Estimates, from a fitted model

For each compound: ML-estimated band gap [eV]; ML-estimated bulk modulus [GPa]; ML-estimated formation enthalpy [eV/atom]
Na2Mn2As4Se2O17: 3.65 53 -1.6
RbBPbO4: 2.63 55 -1.9
Sc0.9B0.1N: 1.69 210 -2.0
RbDyHgTe3 (Cmcm): 1.64 23 -1.1
BaMnCo2O5: 1.39 110 -2.0
Lu0.4Cr1.6O3: 2.82 210 -2.7
CuPBiS3: 1.29 46 -0.33
In2CrGe4Ir4: 0.24 160 -0.30